* melt-quenched amorphous (Hf$_{0.67}$Te$_{0.33}$)O$_2$: ML-r2SCAN+rVV10 (remark: a learned potential made the glass) ρ 7.75 g/cc